Estimated by a model fitted to DFT

1. P-3m1 TiTe2(0001) on Pm-3m CoGa(110): estimated r2SCAN+rVV10 work of separation 0.85 J/m²
2. hexagonal Nb2GaC(0001) covered by hexagonal HfB2(0001): estimated r2SCAN+rVV10 work of separation 7.83 J/m²
3. cubic Ni(110) covered by tetragonal Nb3Si2(110): estimated r2SCAN+rVV10 work of separation 5.23 J/m²
4. Ta(110)/Fe2P-structured Pd2Si(0001) interface: estimated r2SCAN+rVV10 (remark: this method has passed no lab check, and failed one on pairs that react) work of separation 4.08 J/m²
5. hexagonal SrCuAs(10-12) covered by cubic ThRh3(110): estimated r2SCAN+rVV10 (remark: this method failed a lab check: work of separation) work of separation 2.71 J/m²
6. trigonal SrMg2Bi2(0001) covered by cubic NbC(100): estimated r2SCAN+rVV10 (remark: this method failed a lab check: work of separation) work of separation 0.93 J/m²
7. Pnma ZrGe(001) on Pm-3m ScPd3(110): estimated r2SCAN+rVV10 work of separation 2.92 J/m²
8. Pnma TiSi(001) on Fddd TiSi2(010): estimated r2SCAN+rVV10 work of separation 2.48 J/m²
9. trigonal TiS2(0001) covered by tetragonal BaNb4O6(001): estimated r2SCAN+rVV10 (remark: this method failed a lab check: work of separation) work of separation 1.4 J/m²
10. cubic Pt(111) covered by hexagonal Nb4AlC3(0001): estimated r2SCAN+rVV10 work of separation 5.75 J/m²
11. cubic BaS(100) covered by orthorhombic Cu2MgSiS4(010): estimated r2SCAN+rVV10 work of separation 0.49 J/m²
12. Cmcm NbB(001) on Cmce Ga(100): estimated r2SCAN+rVV10 work of separation 3.03 J/m²
13. Cu3Au(111) on C(111) (diamond structure): estimated r2SCAN+rVV10 (remark: this method failed its lab check) work of separation 1.3 J/m²
14. hexagonal ZrNi3(0001) covered by cubic PdSb2(111): estimated r2SCAN+rVV10 work of separation 3.03 J/m²
15. rhombohedral AlF3(11-20) covered by tetragonal Ba2Nb5O9(001): estimated r2SCAN+rVV10 (remark: this method failed a lab check: work of separation) work of separation 1.13 J/m²
16. In(101)/monazite-structured LaPO4(010) interface: estimated r2SCAN+rVV10 (remark: this method failed a lab check: a work of adhesion's change between two substrates) work of separation 0.39 J/m²